Values estimated by a neural network for known or invented materials:

ML-r2SCAN meta-GGA predicts that the (111) face of scandium niobium boride (Sc₂NbB₂) (P4/mbm) has a work function of 3.60 eV.
ML-r²SCAN+rVV10 predicts that RbLiZnTe2 (I-4m2) has an electron effective mass of 0.229 electron masses.